Neural-network predictions (not calculations)

- ZrSi on AlN(0001): ML-r²SCAN interface energy 2.3 J/m^2
- (HfH6N3)(GaF4) (R3m): ML-r2SCAN+rVV10 predicted band gap Eg 4.8 eV
- KThIn2CuPb3S9(311) slab (P222), from the bulk band edges: ML-r²SCAN IP 5.2 eV
- amorphous 43.9La2O3-34.5SiO2-21.6SrO (mol%): ML-r²SCAN (remark: a learned potential made the glass) predicted Eg (with band tails) 4.1 eV